Surrogate-model predictions

4H-SiC (P63mc), Be at a site normally held by C and O on the Si sublattice side by side by estimated HSE06 → binding energy (positive if they attract) (Be_C(-1) + O_Si(0) → Be_C–O_Si(-1)) 3.27 eV
monoclinic HfO2 (P21/c), La on the Hf site next to an O atom at an interstitial site by ML-HSE06 → binding energy, neutral complex from neutral partners 1.09 eV
α-Al2O3 (R-3c), complex of cadmium substituting for aluminum and hafnium at an aluminum site by ML-predicted HSE06 → pair binding energy (Cd_Al(-1) + Hf_Al(0) → Cd_Al–Hf_Al(-1)) 0.25 eV